Estimated by a model fitted to DFT

Vacancy-mediated Te diffusion on the O sublattice in monoclinic hafnia (charge state +2) was studied in ML-estimated HSE06, where its migration barrier equals 2.98 eV.